Compound; Functional; Remark; Electron barrier [eV]
Ge(110) with a ReO3 overlayer; ML-r2SCAN with HSE06 band edges; this method failed a lab check; 0.50
WGe2 on AlN(0001); ML-r2SCAN with HSE06 band edges; this method failed a lab check; 2.71
H-terminated diamond(001) with a La2Ni3 overlayer; ML-r2SCAN with HSE06 band edges; this method failed a lab check; 3.14
LaPt2 on SiGe(110); ML-r2SCAN with HSE06 band edges; this method failed a lab check; 0.73
4H-SiC(0001) with a HfNi2Ga overlayer; ML-r2SCAN with HSE06 band edges; this method failed a lab check; 1.04
AlGaN2(0001) with a BePd overlayer; ML-r2SCAN with HSE06 band edges; this method failed a lab check; 1.66
N-terminated diamond(111) with a ScNi2 overlayer; ML-r2SCAN with HSE06 band edges; this method failed a lab check; 1.96
Si(001) with a Lu overlayer, with Y segregated at the interface; ML-r2SCAN with HSE06 band edges; this method failed a lab check; 0.11
TiP on GaSb(110); ML-r2SCAN with HSE06 band edges; this method failed a lab check; 0.37
Y3Ge5 on AlP(110); ML-r2SCAN with HSE06 band edges; this method failed a lab check; 0.63
AlN(10-10) with an Au3In overlayer; ML-r2SCAN with HSE06 band edges; this method failed a lab check; 2.94
InAs(110) with a HfNi2Ga overlayer; ML-r2SCAN with HSE06 band edges; this method failed a lab check; -0.54